Machine-learning estimates, not calculations

Formula  Case  Method  Pair binding energy (positive means attraction) for E_F at midgap [eV]
baddeleyite-type hafnium(IV) oxide  substitutional Re impurity at the Hf site complexed with a substitutional Sc impurity at the Hf site  ML-estimated HSE06  0.29